Estimates, from a fitted model

# ML-estimated bandgap [eV]; ML-estimated Debye θ [K]; ML-estimated average atomic volume [Å³/atom]; ML-estimated bulk modulus [gigapascals]
TbLaO3 | 5.2 399 15.4 143
LiCdInO3 | 3.4 388 11.8 118
CsPr2Na3Te2.5Se2.5 | 2.0 180 33 26.2
monoclinic ClF (P21/c) | 3.7 169 20 7.9
Gd0.1Hg0.9Cl | 2.8 124 27 28.3
Si2Ag4Ge4Bi2Te13 | 0.54 158 29 32.9
NdAs5O14 | 4.5 387 13.3 70
Sb1.94Tl0.06S3 | 1.7 207 25 27.5
Rb4In2Se5 | 2.6 150 35 19.0
Cs4CdSb1.8As0.2Cl12 | 3.0 164 32 17.5
Tm(AlS2)3 | 3.0 345 21 55
SbI | 0.9 125 38 16.9
CaBiCuSe3 | 0.9 204 24 45.5
Na3PrSb2 | 0.72 240 28 33.4
Ca5(Lu7O13)2 | 5.4 390 13.2 137
tetragonal V8Se8SI (P4) | 0.38 270 19.4 60
TlTa0.7Nb0.3S3 | 0.9 187 23 32.2
Pb0.7Ba0.3F2 | 5.5 225 17.6 51
RbCd0.95Hg0.05C3S3N3 | 3.9 161 22 10.5
La3Sb0.5Nb0.5O7 | 3.9 406 15.2 122
O0.95S0.05 | 3.5 206 14.9 7.8
CdGaPSe | 2.0 276 24 70
ScN0.95P0.05 | 1.1 809 11.6 209
NaNb2PSe10 | 1.3 179 26 24.5
KNbSO6 | 3.6 348 14.9 37.0
Zn2TeSe (P63mc) | 2.3 244 25 60
HLiZnO2 | 4.9 383 11.0 43.2
Sr3HfSi2O9 | 6.4 470 13.9 110
EuSe3 | 0.8 191 25 38.7
Sb0.12Bi0.88SI | 1.6 137 30 22.6
ZrFe2Si | 0.44 547 13.1 186
K2Pr2Sb2Se9 | 1.4 182 29 26.8